formula; symmetry; functional; result
yttrium magnesium nitride (YMg3N3); No. 166; ML-r²SCAN+rVV10; net magnetization 0.000 μ_B/atom
Nb-Sn-Pt compound NbSn2Pt9; No. 123; ML-r²SCAN; elastic stiffness constant C11 313 GPa